Ga7In6Pt14S3 (I4/mmm, #139)
functional: ML-DFT (r2SCAN)
interband ε2 at 0.5 eV: 70

Ca4Ga3Ir10Mg6Ta (Fm-3m, #225)
functional: ML-DFT (r2SCAN)
interband ε2 at 0.5 eV: 71

Y5Rh2Si (I4/mcm)
functional: ML-DFT (r2SCAN)
interband ε2 at 0.5 eV: 63

Ni6PdY (P4/mmm, #123)
functional: ML-DFT (r2SCAN)
interband ε2 at 0.5 eV: 82